Calculated results with some random noise added

approximate r2SCAN predicts that interstitial Ge in the +4 charge state in HfSiO4 [I41/amd] (zircon-type) (remark: r2SCAN's barrier changed by +0.46 eV from the smaller supercell to the larger, so it may not be converged in the cell's size) has an activation energy for migration (along [0 0 1]) of 1.28 eV.
approximate HSE06 predicts that bromine migration by the interstitial mechanism in SiC [P63mc] (4H, charge -1) has a hopping barrier for long-range diffusion (within the (0 0 1) plane) of 0.97 eV.
approximate r2SCAN predicts that the -1 state of Ga_Zn with a neighbouring V_Zn in zinc-blende ZnSe has a long-range migration barrier (in all three dimensions) of 1.74 eV.